Estimated by a model fitted to DFT

When Im-3m Nb(110) on I4/mmm CaO2(001) is calculated with surrogate r²SCAN+rVV10 (remark: this method failed a lab check: work of separation), the work of separation W_sep is 8.28 J m-2.

When P6/mmm ScB2(0001) on R3m InSe(0001) is calculated with surrogate r²SCAN+rVV10 (remark: this method failed a lab check: work of separation), the work of separation W_sep is 1.94 J m-2.

When the α-Pt2Si (112)/orthorhombic ScSi (010) interface is calculated with surrogate r²SCAN+rVV10, the work of separation W_sep is 3.18 J m-2.

We ran surrogate r²SCAN+rVV10 on Nb(110) on Co-ended CoSi(111) (FeSi structure) (remark: this method has passed no lab check, and failed one on pairs that react) and found that its work of separation W_sep is 4.27 J m-2.

When Fm-3m HfN(100) on Pm-3m TiTc(110) is calculated with surrogate r²SCAN+rVV10, the work of separation W_sep is 3.47 J m-2.

When Fm-3m TaC(100) on C2/m ZnV2O6(001) is calculated with surrogate r²SCAN+rVV10 (remark: this method failed a lab check: work of separation), the work of separation W_sep is 1.76 J m-2.

We ran surrogate r²SCAN+rVV10 on Sr(111) on PdSi(011) (MnP structure) (remark: this method has passed no lab check, and failed one on pairs that react) and found that its work of separation W_sep is 2.32 J m-2.

We ran surrogate r²SCAN+rVV10 on the cubic CdSe (111)A/cubic SrCl2 (111) interface and found that its work of separation W_sep is 0.26 J m-2.